Output of a DFT surrogate for possibly hypothetical materials

ML-r2SCAN run on GaRh2YGe [I4mm] finished: luminous transmittance of a 10 nm thick film = 30.0 %